compound & symmetry & case & functional & r2SCAN-calculated fluorine adsorption energy ΔE_F [eV] \\
\hline
NbAl₅Fe₃Ge₃C₂ & R-3m & (11-23) slab & ML-r2SCAN & -1.8 \\